Machine-learning estimates, not calculations

Crystal  Symmetry  System  Theory  Remark  Result
alpha-Al2O3  -  Ta replacing an Al atom beside substitutional N on the O sublattice  estimated HSE06  shallow levels aren't counted  ε(+2/+1) referenced to the valence band edge 1.15 eV
alpha-quartz SiO2  -  nearest-neighbor pair of an extra, interstitial chromium atom and substitutional tellurium on the oxygen sublattice  ML-HSE06  shallow levels aren't counted  position of the +2/+1 level above the VBM 2.53 eV
zinc-blende GaAs  -  Be on the Ga sublattice immediately neighbouring F occupying one As site  estimated HSE06  shallow levels aren't counted  ε(+1/-1) − E_V 0.99 eV
rhombohedral LaAlO3  -  W on the Al site paired with a Cu atom at an interstitial site  surrogate HSE06  shallow levels aren't counted  ε(+1/0) referenced to the valence band edge 4.62 eV
zinc-blende SiGe  -  La_Ge substitutional defect and P substituting for Ge on neighbouring sites, an ordered alloy  ML-HSE06  shallow levels aren't counted  ε(+1/0) referenced to the valence band edge 0.29 eV
wurtzite AlN  P63mc  nearest-neighbour configuration of P on the N sublattice and one Y atom in place of a host Al atom  ML-predicted HSE06  shallow levels aren't counted  +4/+3 level, VBM-referenced 0.34 eV
rock-salt MgO  -  nearest-neighbour pair of C substituting for O and Cl occupying one O site  ML-estimated HSE06  shallow levels aren't counted  +7/+5 thermodynamic level (from VBM) 0.41 eV
diamond cubic Si  Fd-3m  Pt on Si's site next to interstitial Be  surrogate HSE06  shallow levels aren't counted  (+2/+1) level measured from the valence band maximum 0.16 eV
β-Ga2O3  -  As atom occupying an O site paired with a Ca_Ga substitution  estimated HSE06  shallow levels aren't counted  ε(+2/+1) − E_V 2.27 eV
baddeleyite-type HfO2  -  complex of tin in place of one hafnium atom and a hafnium atom at an interstitial site  surrogate HSE06  shallow levels aren't counted  ε(-2/-3) − E_V 5.66 eV
cubic CeO2  -  1NN complex of the Sc_Ce substitutional defect with a single Ta atom replacing Ce  surrogate HSE06  shallow levels aren't counted  0/-1 thermodynamic level (from VBM) 3.33 eV
bulk 2H-MoS2  -  Y on Mo's site next to a vacancy of Mo  ML-HSE06  shallow levels aren't counted  thermodynamic -2/-3 level above the valence band 0.97 eV
zinc-blende BAs  -  Si_B substitutional defect adjacent to one Zr atom in place of a host B atom  estimated HSE06  shallow levels aren't counted  location of ε(+2/+1) above the valence band edge 1.69 eV
monoclinic ZrO2  -  complex of Ta substituting for Zr and a single Ga atom replacing O at nearest-neighbour separation  estimated HSE06  shallow levels aren't counted  energy of the 0/-1 transition above the valence band top 3.78 eV
2H-WSe2  -  Cl on the Se sublattice and one C atom in place of a host W atom side by side  ML-estimated HSE06  shallow levels aren't counted  transition level above valence band (+1/0) 0.02 eV
cubic BN  -  single N vacancy and a single I atom replacing N side by side  estimated HSE06  shallow levels aren't counted  +2/+1 level, VBM-referenced 2.63 eV
cubic diamond (C)  -  pair made of Mg on a lattice site and vanadium on a lattice site  surrogate hybrid DFT (HSE06)  shallow levels aren't counted  (1+/0) level relative to the valence band maximum 2.24 eV
tetragonal SrTiO3  -  W on the Ti site paired with a Zr atom occupying a Ti site  ML-HSE06  shallow levels aren't counted  +1/0 ionization level above the VBM 3.29 eV
hexagonal La2O3  -  Se_O-K_i pair  estimated HSE06  shallow levels aren't counted  transition level above valence band (+1/-1) 5.04 eV
wurtzite ZnO  P63mc  H atom at an interstitial site beside Y replacing a Zn atom  estimated HSE06  shallow levels aren't counted  ε(+2/0) − E_V 2.45 eV
4H-SiC  -  nearest-neighbor pair of a Co_Si substitution and beryllium in place of one carbon atom  surrogate HSE06  shallow levels aren't counted  +2/+1 level, VBM-referenced 0.04 eV
zinc-blende ZnS  -  first-neighbour pair formed by the C_Zn substitutional defect and a single S vacancy  ML-HSE06  shallow levels aren't counted  +4/+2 level, VBM-referenced 0.58 eV
wurtzite GaN  -  B-on-Ga substitution with Cl on the N sublattice as its nearest neighbour  ML-predicted HSE06  shallow levels aren't counted  +2/0 level relative to the VBM 2.94 eV
bulk 2H-WS2  -  Na on W's site next to Sc on W's site  ML-predicted HSE06  shallow levels aren't counted  position of the 0/-1 level above the VBM 0.02 eV
zircon, ZrSiO4  -  Ga occupying one Zr site and one Al atom in place of a host Zr atom side by side  ML-HSE06  shallow levels aren't counted  transition level above valence band (+1/0) 0.33 eV
zinc-blende AlAs  -  substitutional Te on the As site paired with the W-on-Al substitution at nearest-neighbour distance  estimated HSE06  shallow levels aren't counted  +2/+1 charge-state transition energy above the VBM 0.97 eV
α-quartz GeO2  P3121  Cl at a site normally held by O and an extra N atom between lattice sites side by side  ML-HSE06  shallow levels aren't counted  +2/+1 level relative to the VBM 1.64 eV
tetragonal rutile SnO2  -  C occupying one Sn site adjacent to the Sn vacancy  ML-HSE06  shallow levels aren't counted  ε(+2/+1) above the valence band maximum 0.41 eV
germanium  -  Al on the Ge site next to a Cr_i interstitial  estimated HSE06  shallow levels aren't counted  transition level above valence band (+1/0) 0.41 eV
anatase TiO2  -  substitutional Re on the Ti site immediately neighbouring one F atom in place of a host O atom  ML-estimated HSE06  shallow levels aren't counted  transition level for +2/+1 relative to the VBM 3.41 eV
bixbyite In2O3  -  nearest-neighbor pair of a N interstitial and As in place of one In atom  ML-predicted HSE06  shallow levels aren't counted  position of the +3/+1 level above the VBM 1.19 eV